- hexagonal intermetallic MnPdAl [#189], manganese–palladium anti-site defect pair, charge: 0: ML-DFT-r2SCAN E<sub>f</sub> (close antisite pair) 0.52 eV
- cubic sodium zirconium germanide (Na<sub>2</sub>ZrGe) [#225], zirconium–sodium anti-site defect pair, charge: 0: ML-DFT-r2SCAN E<sub>f</sub> (close antisite pair) 0.79 eV
- orthorhombic intermetallic Sc<sub>3</sub>Ti<sub>2</sub>In<sub>9</sub> [#71], indium–titanium anti-site defect pair, charge: 0: ML-DFT-r2SCAN E<sub>f</sub> (close antisite pair) 1.06 eV
- orthorhombic ordered Mg<sub>0.5</sub>Zn<sub>0.5</sub>S [#31], magnesium–zinc anti-site defect pair, charge: 0: ML-r2SCAN+rVV10 E<sub>f</sub> (close antisite pair) -0.05 eV
- TiMo [Amm2], Ti and Mo on each other's sites, charge: 0: ML-DFT-r2SCAN E<sub>f</sub> (close antisite pair) 0.01 eV
- orthorhombic intermetallic CuBi<sub>2</sub> [#58], copper–bismuth anti-site defect pair, charge: 0: ML-DFT-r2SCAN E<sub>f</sub> (close antisite pair) 1.90 eV
- monoclinic calcium gadolinium niobium oxide (Ca<sub>2</sub>GdNbO<sub>6</sub>) [#12], calcium–gadolinium anti-site defect pair, charge: 0: ML-DFT-r2SCAN E<sub>f</sub> (close antisite pair) 0.55 eV
- trigonal hafnium chromium oxide (HfCr<sub>2</sub>O<sub>8</sub>) [#163], hafnium–chromium anti-site defect pair, charge: 0: ML-r2SCAN+rVV10 E<sub>f</sub> (close antisite pair) 3.06 eV
- orthorhombic silver zinc vanadium oxide (AgZnVO<sub>4</sub>) [#62], silver–zinc anti-site defect pair, charge: 0: ML-DFT-r2SCAN E<sub>f</sub> (close antisite pair) 0.78 eV
- orthorhombic HoCrO<sub>3</sub>, holmium–chromium anti-site defect pair, charge: 0: ML-DFT-r2SCAN E<sub>f</sub> (close antisite pair) 3.31 eV
- orthorhombic tin iridium silicide (Sn<sub>3</sub>Ir<sub>4</sub>Si<sub>12</sub>) [#64], iridium–silicon anti-site defect pair, charge: 0: ML-DFT-r2SCAN E<sub>f</sub> (close antisite pair) 2.31 eV
- orthorhombic ordered AgTe<sub>0.5</sub>S<sub>0.5</sub> [#36], sulfur–tellurium anti-site defect pair, charge: 0: ML-r2SCAN+rVV10 E<sub>f</sub> (close antisite pair) 0.09 eV
- rhombohedral yttrium molybdenum selenide (Y<sub>3</sub>MoSe<sub>6</sub>) [#148], molybdenum–yttrium anti-site defect pair, charge: 0: ML-r2SCAN+U E<sub>f</sub> (close antisite pair) 1.83 eV
- monoclinic VSiGe [#12], silicon–vanadium anti-site defect pair, charge: 0: ML-DFT-r2SCAN E<sub>f</sub> (close antisite pair) 3.16 eV
- orthorhombic intermetallic ScSn [#63], scandium–tin anti-site defect pair, charge: 0: ML-DFT-r2SCAN E<sub>f</sub> (close antisite pair) 3.06 eV
- orthorhombic BaLaZn<sub>2</sub>In<sub>2</sub>Pt [#38], indium–lanthanum anti-site defect pair, charge: 0: ML-DFT-r2SCAN E<sub>f</sub> (close antisite pair) 1.33 eV
- Zn2P2O7 [Cc], P and Zn on each other's sites, charge: 0: ML-DFT-r2SCAN E<sub>f</sub> (close antisite pair) 3.99 eV
- cubic sodium phosphide (Na<sub>3</sub>P) [#198], phosphorus–sodium anti-site defect pair, charge: 0: ML-DFT-r2SCAN E<sub>f</sub> (close antisite pair) 2.40 eV
- orthorhombic barium carbide (Ba<sub>2</sub>C<sub>3</sub>) [#64], barium–carbon anti-site defect pair, charge: 0: ML-DFT-r2SCAN E<sub>f</sub> (close antisite pair) 6.26 eV
- tetragonal Dy<sub>2</sub>CO [#141], carbon–dysprosium anti-site defect pair, charge: 0: ML-DFT-r2SCAN E<sub>f</sub> (close antisite pair) 10.68 eV
- V4C3S [P63/mmc], S and V on each other's sites, charge: 0: ML-r2SCAN+rVV10 E<sub>f</sub> (close antisite pair) 7.47 eV
- tetragonal Ag<sub>2</sub>ZnSiTe<sub>4</sub> [#121], silicon–tellurium anti-site defect pair, charge: 0: ML-DFT-r2SCAN E<sub>f</sub> (close antisite pair) 2.06 eV
- Li2MgGeTe4 [I-42m], Mg and Li on each other's sites, charge: 0: ML-r2SCAN+rVV10 E<sub>f</sub> (close antisite pair) 0.16 eV
- cubic intermetallic AgAu<sub>4</sub>Bi [#216], bismuth–silver anti-site defect pair, charge: 0: ML-DFT-r2SCAN E<sub>f</sub> (close antisite pair) 0.42 eV
- tetragonal hafnium scandium rhenium germanide (Hf<sub>2</sub>Sc<sub>3</sub>Re<sub>12</sub>Ge<sub>8</sub>) [#136], germanium–rhenium anti-site defect pair, charge: 0: ML-DFT-r2SCAN E<sub>f</sub> (close antisite pair) 1.78 eV
- MgZnSb2 [Pca21], Zn and Mg on each other's sites, charge: 0: ML-r2SCAN+rVV10 E<sub>f</sub> (close antisite pair) 0.29 eV
- MgMo2O4 [P-3m1], Mo and Mg on each other's sites, charge: 0: ML-r2SCAN+U E<sub>f</sub> (close antisite pair) 1.52 eV
- cubic intermetallic TaVRuAl [#216], ruthenium–tantalum anti-site defect pair, charge: 0: ML-DFT-r2SCAN E<sub>f</sub> (close antisite pair) 1.25 eV
- orthorhombic indium germanide (In<sub>2</sub>Ge) [#58], germanium–indium anti-site defect pair, charge: 0: ML-DFT-r2SCAN E<sub>f</sub> (close antisite pair) 0.75 eV
- rhombohedral intermetallic Mg<sub>3</sub>Ni<sub>8</sub>In [#160], nickel–indium anti-site defect pair, charge: 0: ML-DFT-r2SCAN E<sub>f</sub> (close antisite pair) 0.40 eV
- orthorhombic Sr<sub>11</sub>Cu<sub>2</sub>Si<sub>5</sub>Ni<sub>5</sub> [#47], copper–strontium anti-site defect pair, charge: 0: ML-DFT-r2SCAN E<sub>f</sub> (close antisite pair) 2.23 eV
- orthorhombic gallium cobalt rhenium arsenide (Ga<sub>3</sub>Co<sub>2</sub>ReAs<sub>4</sub>) [#40], gallium–rhenium anti-site defect pair, charge: 0: ML-DFT-r2SCAN E<sub>f</sub> (close antisite pair) 2.27 eV